Machine-learning estimates, not calculations

Within ML-HSE06, Al substituting for Ga next to Sc substituting for Ga in zinc-blende GaAs is found to have a binding energy for Al_Ga(0) + Sc_Ga(0) → Al_Ga–Sc_Ga(0) of -0.01 eV. Sn on Mo's site next to interstitial F in bulk 2H-MoS2 was studied in ML-predicted HSE06, where its complex binding energy for total charge -1 equals 0.2 eV.